Estimates, from a fitted model

# ML-estimated formation enthalpy [eV/atom]; ML-estimated volume per atom [Å³]
Dy5VPo3Rh, -0.95 26.4
U2SeH4O10, -2.04 13.04
K8CePaTi10O28, -3.13 13.71
U2WO8, -2.99 14.98
Th6In3Sb8As3, -0.91 27.7
UGePt2O8, -1.75 12.41
Co2ThC, -0.41 14.27
UOF2, -3.93 13.73
orthorhombic ZnThO3 (Pnma, #62), -3.13 12.81
NpAl4, -0.30 18.96
ThZnPN, -1.27 18.35
Th0.04Zr0.96Br3.23, -1.63 31.8
RbPo2, -0.52 40.9
ErAmSeCl4, -2.39 25.2
NiUO4, -2.61 12.05
plutonium disulfide (PuS2), -1.86 20.7
cubic Rb2NaPuCl6 (Fm-3m, #225), -2.34 31.1
Pu3Cu, -0.16 24.0
ThCu, -0.19 22.6
NpCl5, -1.77 28.1
U2GeH4O10, -2.24 12.77
U1.2Ti1.8O6, -3.48 12.47
Na2ThH6, -0.42 12.20
Pu2Mg8MnO14, -3.04 10.90
Rb2LiPuCl6, -2.34 28.7
UNb, -0.03 20.3
Cr2Th3Te3Se6, -1.34 25.9
U2.63Ti0.37O6, -3.66 13.50
Ce9Pu2Ir4Pt33, -0.87 17.82
cubic K2PaCl6 (Fm-3m, #225), -2.29 29.9